# Values estimated by a neural network for real and hypothetical materials (not calculations)

formula	symmetry	system	method	remark	result
RbTaCSe2S2(010) surface	Pc	-	ML-r2SCAN+rVV10	-	ionization energy 4.8 eV
Rh(111)/CaTiO3(001) interface	-	-	ML-r2SCAN+rVV10	this method failed a lab check	work of separation 1.3 J/m²
NaBaB3O6	C2221	(150) surface	ML-r2SCAN+rVV10	-	surface energy 0.7 J/m²
Sr3YPd4	P4/mmm	-	ML-DFT (r2SCAN)	-	bulk modulus 54 GPa
InSe(0001) [P-6m2] on a cubic CdTe(110) substrate	-	-	ML-r2SCAN+rVV10 with HSE06 band edges	-	valence offset (film less substrate) -0.2 eV
Al7Se10	R32	calculated at 300 K	ML-r2SCAN+rVV10	-	isotopically pure lattice thermal conductivity 2.9 W/(m K)
HfZr2Au6	C2/m	-	ML-DFT (r2SCAN)	-	formation energy -0.6 eV per atom
amorphous Al46Zr38Si16 oxide	-	-	ML-r2SCAN+rVV10	a learned potential made the glass	formation energy -3.3 eV/atom
KPa2Tl2IF14	P-1	-	ML-DFT (r2SCAN)	-	electron effective mass 35 electron masses
Al3Ga/amorphous HfO2 interface	-	-	ML-DFT (r2SCAN)	a learned potential made the glass; this method failed a lab check	effective work function 3.5 eV
La5EuY2CdO13	Cm	at 300 K	ML-DFT (r2SCAN)	-	isotopically pure lattice thermal conductivity 4 W/(m K)
AlOs2AuO7	Fd-3m	-	ML-DFT (r2SCAN)	-	bulk modulus 223 GPa
UO2(ClO4)2	P-1	-	ML-hybrid DFT (HSE06)	-	predicted band gap 3.9 eV
RbDyS2	R-3m	vacant S site (VS)	ML-DD-RSH-CAM	further charges may be stable; 4f levels left out	transition level above valence band (+1/0) 3.4 eV
Hf3In3CoPt	P-62m	-	ML-DFT (r2SCAN)	-	predicted band gap 0.0 eV
Ba3Si2	P43212	-	ML-DFT (r2SCAN)	-	predicted band gap 0.6 eV
KTa0.75Sb0.25O3/SrHf0.25Ge0.75O3 on K0.5Ag0.5NbO3(001)	-	-	an ML model of a dielectric-dependent hybrid + spin-orbit coupling	this method failed a lab check	electron barrier from the first layer into the second 0.8 eV
amorphous Ge22Al56Se22	-	-	ML-DFT (r2SCAN)	a learned potential made the glass	static dielectric constant 14
tetragonal TaO2(100)/orthorhombic MgB7(010) interface	-	-	ML-r2SCAN+rVV10	this method failed a lab check	work of separation 2.0 J/m²
K3CePu2Se6(100) surface	C2/m	from the bulk band edges	ML-hybrid DFT (HSE06)	-	ionization energy 4.0 eV
Lu24Al3ZnIr8	P3m1	-	ML-DFT (r2SCAN)	-	phonon-limited resistivity at 300 K 201 μΩ cm
Ir(111)/LiF(001) interface	-	-	ML-r2SCAN+rVV10 with HSE06 band edges	-	electron barrier 6.7 eV
Fe2O3 (iron(III) oxide)	R-3c	(01-12) face	ML-r2SCAN+U	-	surface energy 1.3 J/m²
LiSr2YMg2S6(10-1) surface	P21	-	ML-r2SCAN+rVV10	-	ionization energy 5.3 eV